Sr3Cd3Si4O14 [P1] by ML-r2SCAN (remark: without LO-TO splitting) → top zone-centre optical mode 1019 cm⁻¹
cubic Y2BaGeO6 [I23] by ML-r2SCAN (remark: without LO-TO splitting) → top zone-centre optical mode 765 cm⁻¹
triclinic Ni7Y7LiSiF40 [P1] by ML-r2SCAN+U+rVV10 (remark: without LO-TO splitting) → top zone-centre optical mode 683 cm⁻¹
monoclinic MgBiCsSe3 [P21/m] by ML-r2SCAN (remark: without LO-TO splitting) → top zone-centre optical mode 302 cm⁻¹